# Machine-learning estimates for known or invented materials (not simulated directly)

Formula & Method & Remark & Valence-band edge of β-Al$_{1.5}$In$_{0.5}$O$_3$ above that of β-Al$_{1.25}$In$_{0.5}$Ga$_{0.25}$O$_3$ [eV] \\
\hline
β-(Al$_{0.75}$In$_{0.25}$)$_2$O$_3$/β-Al$_{1.25}$In$_{0.5}$Ga$_{0.25}$O$_3$, strained to β-Ga$_2$O$_3$ (010) & an ML model of a dielectric-dependent hybrid + SOC & this method failed a lab check & -0.09 \\